Machine-learning estimates, not calculations

Calculations on dicobalt silicide (100) [Pnma] covered by iron platinum (100) [P4/mmm] with estimated r2SCAN+rVV10 yield a work of separation of 5.14 J/m². Calculations on barium(110) deposited on rutile-type silica(110) with estimated r2SCAN+rVV10 (remark: this method failed a lab check: a work of adhesion's change between two substrates) yield a work of separation of 1.19 J/m². Calculations on C2/c SrGa4O7(100) on Pnma Mg2SiO4(100) with estimated r2SCAN+rVV10 yield a work of separation of 1.52 J/m². With estimated r2SCAN+rVV10, we obtain for W(110) on MoSi2(001) (molybdenum disilicide structure) (remark: this method has passed no lab check, and failed one on pairs that react) a work of separation of 4.83 J/m². Calculations on calcium(111) deposited on niobium nitride (001) with estimated r2SCAN+rVV10 (remark: this method has passed no lab check, and failed one on pairs that react) yield a work of separation of 1.42 J/m². With estimated r2SCAN+rVV10, we obtain for palladium(110) [Fm-3m] covered by nickel(100) [Fm-3m] a work of separation of 3.64 J/m². Calculations on P21/m ZrTe3(10-1) on Pm-3m LaMg(110) with estimated r2SCAN+rVV10 yield a work of separation of 2.11 J/m². With estimated r2SCAN+rVV10, we obtain for Pm-3m BaNbO3(110) on Fm-3m NaH(100) (remark: this method failed a lab check: work of separation) a work of separation of 1.18 J/m². Calculations on C2/m CuAl(001) on R-3m PtTe(0001) with estimated r2SCAN+rVV10 yield a work of separation of 1.31 J/m². With estimated r2SCAN+rVV10, we obtain for barium titanate (100) [P4mm] covered by silicon(111) [Fd-3m] a work of separation of 1.67 J/m². With estimated r2SCAN+rVV10, we obtain for R-3m PdCoO2(01-15) on I4/mcm Ni2B(211) a work of separation of 3.07 J/m². Calculations on CaNb2O4(010) [Pbcm] covered by hafnium triselenide (10-1) [P2_1/m] with estimated r2SCAN+rVV10 yield a work of separation of 1.25 J/m². With estimated r2SCAN+rVV10, we obtain for 4H SiC(0001)B on Fm-3m ZrO2(111) a work of separation of 2.46 J/m². Calculations on tantalum nitride (11-20) [P-62m] covered by indium(110) [I4/mmm] with estimated r2SCAN+rVV10 yield a work of separation of 1.14 J/m². With estimated r2SCAN+rVV10, we obtain for P63/m Nb3S4(11-20) on Fm-3m La(111) a work of separation of 2.1 J/m². With estimated r2SCAN+rVV10, we obtain for RbHoSe2(10-14) [R-3m] covered by RbErS2(10-14) [R-3m] a work of separation of 0.96 J/m². With estimated r2SCAN+rVV10, we obtain for scandium(0001) deposited on cobalt disilicide (110) (remark: this method has passed no lab check, and failed one on pairs that react) a work of separation of 4.26 J/m². Calculations on Ce(111) on TiO2(101) (anatase structure) with estimated r2SCAN+rVV10 (remark: this method failed a lab check: a work of adhesion's change between two substrates) yield a work of separation of 2.23 J/m². With estimated r2SCAN+rVV10, we obtain for boron suboxide (0001) [R-3m] covered by lead(111) [Fm-3m] (remark: this method failed a lab check: work of separation) a work of separation of 1.98 J/m². With estimated r2SCAN+rVV10, we obtain for Pnma SnS(100) on R-3m LaCuO2(01-12) a work of separation of 0.62 J/m². With estimated r2SCAN+rVV10, we obtain for sodium(110) [Im-3m] covered by aluminum diboride (10-12) [P6/mmm] a work of separation of 1.41 J/m². Calculations on Ca3PN(110) [Pm-3m] covered by platinum(100) [Fm-3m] with estimated r2SCAN+rVV10 (remark: this method failed a lab check: work of separation) yield a work of separation of 2.13 J/m². Calculations on strontium titanate (100) [Pm-3m] covered by niobium nitride (10-11) [P-6m2] with estimated r2SCAN+rVV10 (remark: this method failed a lab check: work of separation) yield a work of separation of 3.17 J/m². Calculations on Sb2Te(0001) [P-3m1] covered by dinickel silicide (101) [Pnma] with estimated r2SCAN+rVV10 yield a work of separation of 1.51 J/m². With estimated r2SCAN+rVV10, we obtain for copper aluminum oxide (01-12) [R-3m] covered by InGaAs2(001) [P-4m2] [zincblende (100)] a work of separation of 0.78 J/m². Calculations on LaCuO3(01-12) [R-3c] covered by niobium-tin(100) [Pm-3n] with estimated r2SCAN+rVV10 yield a work of separation of 6.67 J/m². With estimated r2SCAN+rVV10, we obtain for barium stannate (100) [Pm-3m] covered by copper aluminum ditelluride (001) [I-42d] a work of separation of 0.59 J/m². With estimated r2SCAN+rVV10, we obtain for aluminum(001) deposited on tin dioxide (100) (remark: this method failed a lab check: a work of adhesion's change between two substrates) a work of separation of 2.73 J/m². Calculations on indium monoselenide (0001) [P6_3/mmc] covered by YGa2(11-20) [P6/mmm] with estimated r2SCAN+rVV10 (remark: this method failed a lab check: work of separation) yield a work of separation of 0.48 J/m². Calculations on LiPb(10-11) [R-3m] covered by Ir3Si(001) [I4/mcm] with estimated r2SCAN+rVV10 yield a work of separation of 2.79 J/m². With estimated r2SCAN+rVV10, we obtain for Pm-3m TaIr3(111) on P4/mmm TiAl(101) a work of separation of 5.53 J/m². Calculations on niobium carbide (100) [Fm-3m] covered by zinc(10-10) [P6_3/mmc] with estimated r2SCAN+rVV10 yield a work of separation of 1.48 J/m².